Estimated by a model fitted to DFT

surrogate r2SCAN+rVV10 run on Zr5Si3(10-10) [P6_3/mcm]/Ti3B4(001) [Immm] finished: interfacial work of separation = 3.3 J/m^2
surrogate r2SCAN+rVV10 run on film of Ru(0001) on Sc-ended ScB2(11−21) (remark: this method has passed no lab check, and failed one on pairs that react) finished: interfacial work of separation = 3.2 J/m^2
surrogate r2SCAN+rVV10 run on NbP(001) [I4_1md]/AgLaOS(001) [P4/nmm] (remark: this method failed a lab check: work of separation) finished: interfacial work of separation = 2.7 J/m^2
surrogate r2SCAN+rVV10 run on Ni2In3(10-10) [P-3m1]/TlF(100) [Pbcm] (remark: this method failed a lab check: work of separation) finished: interfacial work of separation = 0.6 J/m^2
surrogate r2SCAN+rVV10 run on Mo2C(111) [Pbcn]/Au(100) [Fm-3m] finished: interfacial work of separation = 3.3 J/m^2
surrogate r2SCAN+rVV10 run on YSi(010) [Cmcm]/Si3N4(10-10) [P6_3/m] (remark: this method failed a lab check: work of separation) finished: interfacial work of separation = 2.5 J/m^2
surrogate r2SCAN+rVV10 run on BaTiO3(11-20) [R3m]/Li2S(110) [Fm-3m] finished: interfacial work of separation = 1.2 J/m^2
surrogate r2SCAN+rVV10 run on ZrNi3(0001) [P6_3/mmc]/Au(110) [Fm-3m] finished: interfacial work of separation = 3.2 J/m^2
surrogate r2SCAN+rVV10 run on Bi4Se3(0001) [R-3m]/VRh3(110) [Pm-3m] finished: interfacial work of separation = 2.6 J/m^2
surrogate r2SCAN+rVV10 run on Ni(100) [Fm-3m]/V3Si(100) [Pm-3n] finished: interfacial work of separation = 5.4 J/m^2
surrogate r2SCAN+rVV10 run on HoTl(110) [Pm-3m]/MgTe(11-20) [P6_3mc] (remark: this method failed a lab check: work of separation) finished: interfacial work of separation = 0.9 J/m^2
surrogate r2SCAN+rVV10 run on TiPtSn(110) [F-43m]/Ta3N5(001) [Cmcm] finished: interfacial work of separation = 2.2 J/m^2
surrogate r2SCAN+rVV10 run on In(101) [I4/mmm]/Hf3Te2(001) [I4/mmm] finished: interfacial work of separation = 0.5 J/m^2
surrogate r2SCAN+rVV10 run on Ta2AlC(0001) [P6_3/mmc]/TiAlN2(001) [P4/mmm] [rock salt (100)] finished: interfacial work of separation = 3.3 J/m^2
surrogate r2SCAN+rVV10 run on LaGa2(0001) [P6/mmm]/Tl(0001) [P6_3/mmc] finished: interfacial work of separation = 1.8 J/m^2
surrogate r2SCAN+rVV10 run on Pm-3m ZrIr3(100) on P-6m2 NbN(10-11) finished: interfacial work of separation = 4.8 J/m^2
surrogate r2SCAN+rVV10 run on Zn(0001) [P6_3/mmc]/Al2O3(0001) [R-3c] (remark: this method failed a lab check: work of separation) finished: interfacial work of separation = 0.8 J/m^2
surrogate r2SCAN+rVV10 run on P42/nmc ZrO2(100) on Pnnm RuSb2(110) finished: interfacial work of separation = 0.8 J/m^2
surrogate r2SCAN+rVV10 run on LaSe(100) [Fm-3m]/MnPt(001) [P4/mmm] finished: interfacial work of separation = 2.1 J/m^2
surrogate r2SCAN+rVV10 run on LiZn(100) [Fd-3m]/MgMoN2(10-12) [P6_3/mmc] (remark: this method failed a lab check: work of separation) finished: interfacial work of separation = 2.2 J/m^2
surrogate r2SCAN+rVV10 run on YCu5(11-21) [P6/mmm]/BeO(11-20) [P6_3mc] (remark: this method failed a lab check: work of separation) finished: interfacial work of separation = 1 J/m^2
surrogate r2SCAN+rVV10 run on W(110) [Im-3m]/CuInS2(101) [I-42d] (remark: this method failed a lab check: work of separation) finished: interfacial work of separation = 2.6 J/m^2
surrogate r2SCAN+rVV10 run on Mo3Ge(100) [Pm-3n]/CuS2(100) [Pa-3] finished: interfacial work of separation = 3.1 J/m^2
surrogate r2SCAN+rVV10 run on Nb2Se(001) [C2/m]/BaTe(100) [Fm-3m] (remark: this method failed a lab check: work of separation) finished: interfacial work of separation = 0.6 J/m^2
surrogate r2SCAN+rVV10 run on La(100) [Fm-3m]/GdGaO3(001) [Pnma] (remark: this method failed a lab check: work of separation) finished: interfacial work of separation = 2.4 J/m^2
surrogate r2SCAN+rVV10 run on film of Pt(001) on Sc2Si2O7(110) (remark: this method failed a lab check: a work of adhesion's change between two substrates) finished: interfacial work of separation = 1 J/m^2
surrogate r2SCAN+rVV10 run on GeS(100) [Pnma]/GeO2(101) [P4_2/mnm] finished: interfacial work of separation = 0.4 J/m^2
surrogate r2SCAN+rVV10 run on LaH2(110) [Fm-3m]/LaLuO3(100) [Pnma] (remark: this method failed a lab check: work of separation) finished: interfacial work of separation = 1.4 J/m^2
surrogate r2SCAN+rVV10 run on Os(10-10) [P6_3/mmc]/MoS2(0001) [R3m] (remark: this method failed a lab check: work of separation) finished: interfacial work of separation = 1.5 J/m^2
surrogate r2SCAN+rVV10 run on ZrSiSe(001) [P4/nmm]/In2Ge2O7(010) [C2/m] (remark: this method failed a lab check: work of separation) finished: interfacial work of separation = 0.5 J/m^2
surrogate r2SCAN+rVV10 run on Ni3C(10-14) [R-3c]/RbGeI3(110) [Pm-3m] (remark: this method failed a lab check: work of separation) finished: interfacial work of separation = 1.7 J/m^2
surrogate r2SCAN+rVV10 run on Hf2Ge(112) [I4/mcm]/NiSi2(110) [Fm-3m] finished: interfacial work of separation = 3.1 J/m^2